Machine-learning estimates, not calculations

1. SiGe, ordered as zinc blende (the real alloy is random), Be_Si-F_Si complex: ML-predicted HSE06 (remark: shallow levels aren't counted) +1/0 level, VBM-referenced 0.58 eV
2. beta-Si3N4 (P63/m), S on the N sublattice paired with interstitial Li at nearest-neighbour distance: ML-HSE06 (remark: shallow levels aren't counted) thermodynamic charge transition level (+2/0) from the valence band 3.45 eV
3. monoclinic HfO2, La_Hf substitutional defect as a nearest neighbour of one F atom in an interstitial position: ML-predicted HSE06 (remark: shallow levels aren't counted) position of the 0/-2 level above the VBM 1.69 eV
4. α-Al2O3, single Fe atom replacing Al paired with a single B atom replacing Al at nearest-neighbour distance: estimated HSE06 (remark: shallow levels aren't counted) 0/-1 thermodynamic level (from VBM) 4.18 eV